ML-RPBE gives the Ga2Cu2Sm (001) surface (I4/mmm) an adsorption energy of N by RPBE of -0.83 eV.
ML-r²SCAN gives the neutral oxygen vacancy (VO) in NbCrCoNiO6 (R3) (in the oxygen-rich limit) a formation energy of 5.15 eV.
ML-r²SCAN gives amorphous Sb53In47 oxide (remark: a learned potential made the glass) a static dielectric constant of 15.3.
ML-r²SCAN predicts that Si4Te2Pd14Rh (P-31m) has a plasma frequency of 3.42 eV.
ML-r²SCAN predicts that Rh5Pt30Bi35Ga7 (P3m1) has a plasma frequency of 2.77 eV.
ML-RPBE gives the NbZr5Sc2N8 (001) surface (I4/mmm) an adsorption energy of O by RPBE of -0.69 eV.
ML-HSE06 + SOC gives In0.1875Al0.8125As/MgS0.5Se0.5 on In0.4375Ga0.5625P(001) (remark: this method failed a lab check) a hole barrier from the first layer into the second of 1.82 eV.
ML-r²SCAN with HSE06's shift predicts that a-Hf–Ge–Si–Y–O (22.4 at.% Hf, 5.7 at.% Ge, 4.4 at.% Si, 1 at.% Y and 66.5 at.% O) (remark: a learned potential made the glass; this method failed a lab check) has a predicted Tauc gap of 5.49 eV.